{"formula": "hexagonal Rb2Si3O7", "sg": "P6_3/mmc, No. 194", "xc": "ML-DFT-r2SCAN", "mean electron effective mass [m_e]": 0.5}
{"formula": "monoclinic Sr4OI6", "sg": "P2_1, No. 4", "xc": "ML-r²SCAN+rVV10", "mean electron effective mass [m_e]": 0.6}
{"formula": "CdH2Cl2", "sg": "C2/m", "xc": "ML-r²SCAN+rVV10", "mean electron effective mass [m_e]": 0.6}
{"formula": "CsCoP2Se3S4", "sg": "I212121", "xc": "ML-r²SCAN+rVV10", "mean electron effective mass [m_e]": 3}
{"formula": "Cs2KNaSm4Se8", "sg": "P21", "xc": "ML-r²SCAN+rVV10", "mean electron effective mass [m_e]": 0.6}
{"formula": "monoclinic ZrThF8", "sg": "P2_1/c, No. 14", "xc": "ML-DFT-r2SCAN", "mean electron effective mass [m_e]": 13}
{"formula": "monoclinic CeSrCs2O4", "sg": "P2/m, No. 10", "xc": "ML-r²SCAN, without spin-orbit coupling, over all directions", "mean electron effective mass [m_e]": 16}
{"formula": "hexagonal Ta7Li3O19", "sg": "P6_3/m, No. 176", "xc": "ML-DFT-r2SCAN", "mean electron effective mass [m_e]": 1.0}
{"formula": "triclinic K8Pb2O9", "sg": "P1, No. 1", "xc": "ML-DFT-r2SCAN", "mean electron effective mass [m_e]": 1.4}
{"formula": "Mg5VO6", "sg": "P-3m1", "xc": "ML-DFT-r2SCAN", "mean electron effective mass [m_e]": 0.4}
{"formula": "monoclinic ordered Mg0.25Cd0.75S", "sg": "P2_1/m, No. 11", "xc": "ML-r²SCAN+rVV10", "mean electron effective mass [m_e]": 0.22}
{"formula": "rhombohedral SnNi2TeO6", "sg": "R3, No. 146", "xc": "ML-r²SCAN+U", "mean electron effective mass [m_e]": 0.9}
{"formula": "Al2NiRhAuS8", "sg": "C2", "xc": "ML-r²SCAN+rVV10", "mean electron effective mass [m_e]": 1.2}
{"formula": "cubic Sn3Mg5Si2P10", "sg": "P-43m, No. 215", "xc": "ML-r²SCAN+rVV10", "mean electron effective mass [m_e]": 0.4}
{"formula": "tetragonal Sr4NaSiS4", "sg": "I-4, No. 82", "xc": "ML-DFT-r2SCAN", "mean electron effective mass [m_e]": 0.8}
{"formula": "tetragonal SrRa4O5", "sg": "I4/m, No. 87", "xc": "ML-DFT-r2SCAN", "mean electron effective mass [m_e]": 0.5}
{"formula": "rhombohedral CdCa4O5", "sg": "R-3m, No. 166", "xc": "ML-HSE06 with spin-orbit coupling where it matters, over all directions", "mean electron effective mass [m_e]": 0.5}
{"formula": "FeP2", "sg": "P21/c", "xc": "ML-r²SCAN+rVV10", "mean electron effective mass [m_e]": 1.2}
{"formula": "monoclinic C15Rb16BrNO3", "sg": "P2_1, No. 4", "xc": "ML-r²SCAN+rVV10", "mean electron effective mass [m_e]": 1.6}
{"formula": "orthorhombic Pt3TiY4N4O8", "sg": "I2_12_12_1, No. 24", "xc": "ML-DFT-r2SCAN", "mean electron effective mass [m_e]": 0.9}
{"formula": "Ca3MgSnTe5", "sg": "Ibam", "xc": "ML-r²SCAN+rVV10", "mean electron effective mass [m_e]": 0.3}
{"formula": "trigonal Sr2MgFr3F9", "sg": "P-3m1, No. 164", "xc": "ML-r²SCAN+rVV10", "mean electron effective mass [m_e]": 0.4}
{"formula": "La2NiTiO6", "sg": "P21/c", "xc": "ML-r²SCAN+U", "mean electron effective mass [m_e]": 5}
{"formula": "cubic NaAt", "sg": "Fm-3m, No. 225", "xc": "ML-r²SCAN+rVV10", "mean electron effective mass [m_e]": 0.21}
{"formula": "triclinic C17H11N3O3", "sg": "P1, No. 1", "xc": "ML-r²SCAN+rVV10", "mean electron effective mass [m_e]": 7}
{"formula": "TlLi2F5", "sg": "C2", "xc": "ML-DFT-r2SCAN", "mean electron effective mass [m_e]": 0.8}
{"formula": "K2CaSnSe4", "sg": "I-42m", "xc": "ML-r²SCAN+rVV10", "mean electron effective mass [m_e]": 0.5}
{"formula": "CsCuCl3", "sg": "C2/m", "xc": "ML-r²SCAN+rVV10", "mean electron effective mass [m_e]": 9}
{"formula": "trigonal Sr3P2", "sg": "P-3m1, No. 164", "xc": "ML-r²SCAN+rVV10", "mean electron effective mass [m_e]": 0.5}
{"formula": "monoclinic Ga8InNa3S14", "sg": "Cm, No. 8", "xc": "ML-r²SCAN+rVV10", "mean electron effective mass [m_e]": 1.1}
{"formula": "orthorhombic PtEuNaO4", "sg": "Cmcm, No. 63", "xc": "ML-DFT-r2SCAN", "mean electron effective mass [m_e]": 12}
{"formula": "tetragonal CuYSe2", "sg": "P4/m, No. 83", "case": "carriers: electrons", "xc": "ML-HSE06 with spin-orbit coupling where it matters, over all directions", "mean electron effective mass [m_e]": 0.5}